Approximate values: calculated results with some random noise added.

The predicted unrelaxed work of separation for Mg on an a-HfO₂ substrate (remark: a learned potential made the glass), using approximate r2SCAN, is 2.00 J/m^2.
[approximate HSE06] The metastable E_CBM - E(0/1-) for a Ge–Ti defect pair (GeAl–TiAl) in 2H-AlN is 1.5 eV.
Estimated energy to transfer the dopant from the GaAs interior to the interface for Be_Ga or Be_In at the In₀.₅Ga₀.₅P/GaAs(001) interface (0.78×10¹⁴/cm²) (approximate r2SCAN): about -0.1 eV.
For reference, the approximate HSE06 + spin-orbit coupling VBM of Zn₀.₆₈₇₅Cd₀.₃₁₂₅S₀.₄₃₇₅Se₀.₅₆₂₅ relative to Cd₀.₁₈₇₅Mg₀.₈₁₂₅S for the Zn₀.₆₈₇₅Cd₀.₃₁₂₅S₀.₄₃₇₅Se₀.₅₆₂₅/Mg₀.₈₁₂₅Cd₀.₁₈₇₅S heterojunction, coherently strained to (001)-oriented GaAs is 1.11 eV.
Entry for the In₀.₁₈₇₅Ga₀.₈₁₂₅As₀.₈₁₂₅P₀.₁₈₇₅/AlAs heterojunction, coherently strained to (001)-oriented GaAs: approximate HSE06 + spin-orbit coupling VBM of In₀.₁₈₇₅Ga₀.₈₁₂₅As₀.₈₁₂₅P₀.₁₈₇₅ relative to AlAs = 0.5 eV.
The approximate r2SCAN value of the segregation energy per point defect for the Mo Σ5(210) GB with one vacancy at its large-volume site and another at its small-volume site is -2.5 eV.
Here the hole injection barrier for 1L-GeSe in contact with Ti(11-20) (remark: the sheet didn't stay whole; this method failed a lab check: a barrier's change between two contacts, against spectra) is given by approximate r²SCAN+rVV10 with HSE06 band edges as 0.64 eV.
For Se in place of As or P at the interface of In0.5Ga0.5As on InP(001) (1.43×10¹⁴ per cm²), the energy to transfer the dopant from the InP interior to the interface expected from approximate HSE06 is about -0.04 eV.
[approximate r2SCAN] The peak energy of the highest guest-atom jump for vacancy-mediated Y diffusion on the Hf sublattice in HfO₂ (Pca2₁, polar orthorhombic, 5- charge state) (remark: The r2SCAN search in the smaller supercell gave a path whose top lies 0.7 eV above this path's highest saddle in that same cell; The guest and the vacancy have formal charges of one sign, so they may repel, and be kept together only by the definition) is 2.66 eV.
For trigonal La₂O₃(0001) deposited on tetragonal Ba₂HfS₄(001), the CBM of La₂O₃ relative to Ba₂HfS₄ at the approximate r²SCAN+rVV10 with HSE06 band edges level of theory is about 2.45 eV.
System: C for Si in plane 1 (site 1, with 1 Ti and 4 Si as neighbours) at a contact of amorphous Ti0.50Si0.50 on Si, wide sample 10; functional: approximate HSE06 + spin-orbit coupling; change in electron Schottky barrier height: about -0.06 eV.
Approximate HSE06 predicts the E(1+/0) - E_VBM for a Ti–O defect pair (Ti_Si–Oᵢ) in 4H-SiC to be -0.32 eV.
We report the approximate HSE06 E(solute in Si) − E(solute in Si₀.₇₅Ge₀.₂₅) for interstitial Na at the Si/Si₀.₇₅Ge₀.₂₅(001) interface (1.66×10¹⁴/cm²) (remark: the alloy is an ordered stand-in) as about 0.18 eV.
For reference, the approximate r²SCAN+rVV10 with HSE06 band edges electron injection barrier for monolayer SnS2 on Ta2Se (remark: this method failed a lab check: a barrier's change between two contacts, against spectra) is 0.12 eV.
Our approximate HSE06 estimate of the energy to transfer the dopant from the Si₀.₇₅Ge₀.₂₅ interior to the interface for substitutional Sb on Ge or Si sites at the Si₀.₇₅Ge₀.₂₅/Si(110) interface (1.19×10¹⁴/cm²) (remark: the alloy is an ordered stand-in) is -0.02 eV.
For a RhGe/InAlAs₂(001) Schottky junction (remark: this method failed a lab check: a barrier's change between two contacts on one III–V crystal; this method failed a lab check: a barrier's change between two nitrides or other such compounds on Si or Ge), approximate r²SCAN with HSE06 band edges gives the electron injection barrier as about 0.61 eV.
For the E_CBM - E(0/2-) of an Al–Cl defect pair (AlZn–ClTe) in ZnTe (F-43m) (remark: the host may rearrange around Al_Zn–Cl_Te(0); Al_Zn–Cl_Te(-2) can rearrange into a lower defect; the host may rearrange around Al_Zn–Cl_Te(-2); Al_Zn–Cl_Te can rearrange into a lower defect), approximate HSE06 yields 0.1 eV.
Question: For the Si₀.₇₅Ge₀.₂₅/Si(110) heterointerface (remark: the alloy is an ordered stand-in), what is the CBM of Si₀.₇₅Ge₀.₂₅ relative to Si in approximate r2SCAN? Answer: about -0.01 eV.
